Compound; Theory; Remark; Result
La0.4Si0.35Al0.25O1.675 glass; ML-DFT (r2SCAN); a learned potential made the glass; formation energy -3.34 eV/atom
amorphous La59Ta27Ge14 oxide; ML-DFT (r2SCAN); a learned potential made the glass; zero-frequency dielectric constant 20.7
Mo3Ru–Al2O3 interface; ML-DFT (r2SCAN); a learned potential made the glass; work of separation W_sep without relaxation 2.28 J/m2
4H-SiC(0001) with a ScAg overlayer; ML-r²SCAN with HSE06 band edges; this method failed a lab check; E_c − E_F at the interface 1.40 eV